Approximate values: calculated results with some random noise added.

The maximum saddle-point energy of jumps in which the solute moves that approximate DFT-r2SCAN assigns to vacancy-mediated Ca diffusion on the Zn sublattice in ZnSe (q = -2) (remark: The r2SCAN search in 128 sites also met a path whose top is at only about 1.3 eV) is 0.2 eV.
The approximate DFT-r2SCAN data give the 3D migration barrier for H_i diffusion in fluorite-type NiSi2 (#225) (remark: The final single points moved r2SCAN's barrier by +0.24 eV, so it depends on the k-points, or on which electronic state a run finds) as about 0.30 eV.
In the case of the Si(111)/TiGe2 interface, the Ec − EF at the interface from approximate r2SCAN with HSE06 band edges is about 0.43 eV.
We consider the Ge-Al pair (Ge_Y–Al_Y) in C-type Y2O3, for which the approximate DFT-HSE06 (+1/-1) transition level below the conduction band is about 2.25 eV.
Here the 3D migration barrier for In migration by the interstitial mechanism in CdTe (F-43m, zinc-blende, charge +3) (remark: In r2SCAN a form with the displaced host atom further from the guest, or the host further rearranged, lies up to 0.6 eV below the lowest compact form) is given by approximate DFT-HSE06 as 1.2 eV.
Note on the W-Mg pair (W_Hf–Mg_Hf) in monoclinic HfO2 (remark: some electrons of W_Hf(-3) may be the host's own): binding energy Eb for Fermi level at the conduction band minimum (positive if bound) with approximate DFT-HSE06 is -0.5 eV.
The value we adopt for the approximate DFT-r2SCAN 3D migration barrier of Cl migration by the vacancy mechanism in Sc2O3 (Ia-3, bixbyite, on O's site, paired with a vacancy of O, charge +1) (remark: At the lowest form or the saddle a carrier is only weakly bound, and spreads over much of the supercell) is 2.91 eV.
Applied to Sr on Zr's site next to interstitial F in monoclinic ZrO2 (P21/c) (remark: Sr_Zr–F_i(-1) can rearrange into a lower defect; the host may rearrange around Sr_Zr–F_i(-1); Sr_Zr–F_i can rearrange into a lower defect), approximate DFT-HSE06 gives the metastable (-1/-2) double acceptor level below the conduction band as 2.6 eV.
The approximate DFT-r2SCAN upper limit of the migration energy for three-dimensional diffusion for Ru migration by the interstitial mechanism in YOF (R-3m, rhombohedral, charge +2) (remark: r2SCAN's barrier changed by +0.42 eV from the smaller supercell to the larger, so it may not be converged in the cell's size; In r2SCAN the search met a form with two or more host atoms on other elements' sites, 3.0 eV under the path's top; If the spin changes on the way, to 2 unpaired electrons, the barrier in r2SCAN could be as low as 4.18 eV; If the spin changes on the way, to 2 unpaired electrons, the barrier in HSE06 could be as low as 4.18 eV) is 5.33 eV.
Q: What is the approximate DFT-HSE06 metastable (-2/-3) triple acceptor level below the conduction band for Sc on Ti's site next to a vacancy of Sr in tetragonal SrTiO3 (I4/mcm) (remark: sensitive to the host's soft mode; the perfect host can distort, which the reference lacks)? A: 3.30 eV.
Based on approximate DFT-r2SCAN, the ΔE (substituting for Ge in bulk Si0.5Ge0.5, relative to the main interface site) for Te in place of Ge or Si at the interface of Si0.5Ge0.5 on Si(001) (1.69×10¹⁴ per cm²) (remark: the alloy is an ordered stand-in) is estimated at about 0.17 eV.
Q: What is the approximate HSE06 + spin-orbit coupling conduction band step from GaP to Al0.5Ga0.5P for the interface of GaP with Ga0.5Al0.5P, coherently strained to (110)-oriented GaP? A: about -0.2 eV.
This section concerns GaSe/MoSe2 bilayer (remark: this method failed a lab check: barrier for holes), whose valence band step from GaSe to MoSe2 in approximate r2SCAN+rVV10 with HSE06 band edges is about 1.16 eV.
This section concerns O replacing As or P at the interface of In0.5Al0.5As grown on InP(001) (1.43×10¹⁴ cm⁻²), whose segregation energy from bulk In0.5Al0.5As in approximate DFT-HSE06 is about 0.54 eV.
For S on O's site next to a vacancy of O in wurtzite ZnO (P63mc), the (+2/0) transition level above the valence band at the approximate PBE0 level of theory is 1.91 eV.
Evaluating the solute segregation energy ΔE_seg referenced to a bulk-like site in Si for substitutional Ga on Ge or Si sites at the Si0.75Ge0.25/Si(001) interface (0.84×10¹⁴ cm⁻²) (remark: the alloy is an ordered stand-in) with approximate DFT-r2SCAN gives -0.1 eV.
[approximate DFT-r2SCAN] The segregation energy from bulk Si0.75Ge0.25 for substitutional Ga on Ge or Si sites at the Si0.75Ge0.25/Si(001) interface (0.84×10¹⁴ cm⁻²) (remark: the alloy is an ordered stand-in) is -0.01 eV.
The approximate DFT-HSE06 data give the barrier to migration in the [0 0 1] direction for vacancy-mediated Ta diffusion on the Sn sublattice in rutile SnO2 (#136, q = -3) as 3.7 eV.
